These calculated values have been blurred a little, so none is exact

Compound & Space group & Case & Method & Remark & Result \\
\hline
Si2N2O & Cmc21 & nearest-neighbor pair of O substituting for N and a F atom occupying an O site & approximate HSE06 & - & transition level below conduction band (0/-2) 0.99 eV \\
α-quartz SiO2 & - & one Hf atom in place of a host Si atom adjacent to S substituting for O & approximate HSE06 & the host may rearrange around Hf_Si–S_O(+2) & distance of the +2/+1 level below the conduction band 6.72 eV \\
zinc-blende ZnSe & F-43m & Cl_Se-V_Se pair & approximate HSE06 & the host may rearrange around Cl_Se–v_Se(+1); the host may rearrange around Cl_Se–v_Se(-1) & energy of the +1/-1 transition below the conduction band bottom 0.08 eV \\
hafnon (HfSiO4) & - & Hf vacancy & approximate HSE06 & - & energy of the 0/-2 transition below the conduction band bottom 5.08 eV \\
θ-Al2O3 & - & nearest-neighbour pair of a vacant O site and substitutional N on the O site & approximate HSE06 & - & CBM-referenced depth of ε(+1/-1) 2.09 eV \\
monoclinic HfO2 & P21/c & W_Hf-O_i pair & approximate HSE06 & W_Hf–O_i(-2) is lower with its parts further apart; the host may rearrange around W_Hf–O_i(-3) & CBM-referenced depth of ε(-2/-3) 1.2 eV \\
diamond cubic Si & Fd-3m & vacant Si site beside a C atom occupying a Si site & approximate HSE06 & - & transition level below conduction band (0/-1) 0.56 eV \\
HfZrO4 & Pc & single La atom replacing Zr paired with a single Al atom replacing Hf at nearest-neighbour distance, an ordered alloy & approximate HSE06 & the host may rearrange around Al_Hf–La_Zr(+1); a lower state of Al_Hf–La_Zr(+1) may be missing; Al_Hf–La_Zr(0) can rearrange into a lower defect; the host may rearrange around Al_Hf–La_Zr(0); Al_Hf–La_Zr can rearrange into a lower defect & energy of the +1/0 transition below the conduction band bottom 4.61 eV \\